A fitted model's guesses for possibly hypothetical materials

ML-r2SCAN+rVV10 predicts that amorphous Ge14Sb4Te82 (remark: a learned potential made the glass) has a ρ of 5.6 g/cm3.

ML-HSE06 + SOC gives InxAl1−xSb (x = 0.375)/InxAl1−xSb (x = 0.875), pseudomorphic on InP(001) (remark: this method failed a lab check) a valence band lineup (first layer measured from the second layer) of -0.3 eV.

ML-r2SCANh predicts that orthorhombic CeCdPTe in Pca21 (remark: without LO-TO splitting) has a top zone-centre optical mode of 297 cm⁻¹.

ML-r2SCAN+rVV10 gives Pd-ended PdCoO2(0001) (delafossite structure) with a Rh(111) overlayer (remark: this method failed a lab check) a work of separation of 4.8 J m⁻².

ML-DFT-r2SCAN gives PtBi on InAs(001) an energy per unit interface area of 0.6 J m⁻².

ML-r2SCAN+rVV10 gives 1L-α-In2Se3 (octahedral In down) contacted by Co(0001) an energy per unit area to separate the interface into unrelaxed slabs of 2.2 J m⁻².

ML-r2SCAN+rVV10 predicts that tetragonal In3AgAs2S2 in P-4m2 has an estimated electronic band gap of 0.2 eV.

ML-r2SCAN+rVV10 gives 1L-MoSSe (Se side down) contacted by Cd(10-10) an energy per unit area to separate the interface into unrelaxed slabs of 0.4 J m⁻².